Rough figures, taken from calculations and perturbed at random.

At the approximate DFT (r2SCAN) level, the segregation energy from bulk GaN for substitutional As on the N site at the AlN/GaN(0001) interface (0.71·10¹⁴ at./cm²) is -0.08 eV.
Evaluating the segregation energy relative to the bulk for a-Ti0.50Si0.50/Si contact sample #10 with Si-site Se in the film (site #4, neighbors 5 × Ti, 2 × Si) with approximate r²SCAN (VASP, relaxed) gives -1.86 eV.
For the (+1/+3) transition level above the valence band for the Vac(O)–Sn(Ga) pair in indium gallium zinc oxide InGaZnO4 (P2/m, no. 10, alloy in an ordered configuration), the approximate DFT (r2SCAN) value is 0.27 eV.
For P63/mmc GaSe(0001) on R3m MoS2(0001), approximate r²SCAN+rVV10 with HSE06 band edges gives the valence band lineup (GaSe measured from MoS2) as 0.00 eV.
